ML-r²SCAN+rVV10 gives the neutral point defect v_As in Sn2Pd3As4 (space group C2/m) (As-rich growth conditions) a ΔE_f of 1.10 eV. ML-r²SCAN+rVV10 gives a Pt(111) coating on Si-terminated RuSi(111) (remark: this method failed a lab check) a work of separation W_sep of 3.79 J/m2.